Estimated by a model fitted to DFT

KrF2(101) on top of Cu3NbS4(100); ML-r2SCAN+rVV10; W_sep: 0.65 J m-2
Pm-3m LuMg(110) on P63/mmc Ti3SiC2(10-12); ML-r2SCAN+rVV10; W_sep: 3.06 J m-2
Ba(110)/rock salt-type KBr(001); ML-r2SCAN+rVV10 (remark: this method failed a lab check: a work of adhesion's change between two substrates); W_sep: 0.24 J m-2
Nb3S4(10-10) on top of Th3Sb4(110); ML-r2SCAN+rVV10 (remark: this method failed a lab check: work of separation); W_sep: 1.49 J m-2
P63/mmc Re(10-10) on Fm-3m PtSn2(110); ML-r2SCAN+rVV10; W_sep: 2.84 J m-2
Ag(110) on top of MgCu2(100); ML-r2SCAN+rVV10; W_sep: 2.25 J m-2
NbTe2(20-1) on top of Ti2GaC(0001); ML-r2SCAN+rVV10; W_sep: 2.51 J m-2
Au(111) on ReB2(11−20) (rhenium diboride structure); ML-r2SCAN+rVV10 (remark: this method has passed no lab check, and failed one on pairs that react); W_sep: 3.14 J m-2
SnO(001) on top of Sm2O2S(01-11); ML-r2SCAN+rVV10; W_sep: 0.37 J m-2
Al(111) on top of TaNi3(010); ML-r2SCAN+rVV10; W_sep: 4.41 J m-2
fcc Co(110) on top of K2O(110); ML-r2SCAN+rVV10 (remark: this method failed a lab check: work of separation); W_sep: 1.49 J m-2
Al(100) on top of Fe4N(110); ML-r2SCAN+rVV10; W_sep: 3.76 J m-2